Estimates, from a fitted model

Each compound, then its ML-estimated optical dielectric constant
Gd2CoB4O10 = 3.39
Cs3MoN3 = 4.68
Cs2CuPbF6 = 2.68
AgH = 7.6
Cs2Li4Br3Cl3 = 2.68
Ti3HgO7 = 5.1
Rb2Si2Hg3Se8 = 5.8
GeSO = 3.94
CaSr3Ti4O12 = 5.3
Cd2TeS = 6.3
NdCo0.9Zn0.1O2.985 = 6.1
Cl11Cs4Dy2NSn = 2.90
KGa(CrO4)2 (P-3m1) = 3.77
LiGa3O4 = 3.52
CaAl2B2O7 = 2.33
Cs0.83Zn0.2Fe1.52Se2 = 5.9
Te0.59Se0.41 = 17.6
Ba2Cu(ClO)2 = 4.36
LuBiO3 = 5.1
BaAl2N2O7 = 2.51
Al0.4In0.6N = 5.3
Ba3HoMn6As6P = 10.9
Tl2SrTe2 = 9.8
Dy2O2(SeO4) = 3.56
SrTbAlGa2O7 = 3.14
Yb3GdCl12 = 3.06
Mg0.21Nb1.79Pb1.83O6.39 = 5.7
C0.97Ce0.03N = 4.03
CsFe(MoS4)2 = 6.1
Bi0.08In0.92VO4 = 4.12
BaYCsS3 = 4.45
Rb0.8Cs0.2MgF3 = 2.00